Estimates, from a fitted model

ML-estimated volume per atom [Å³]:
Ca0.67La1.33NiO4: 12.65
Be3Ir: 9.57
CaNO2Sb: 15.56
NbH10C3NO3: 9.04
MgSeO4: 12.03
AgCd2InSe4: 27.7
Cl3TeV: 26.0
Cu2Ir4O11Pb: 11.16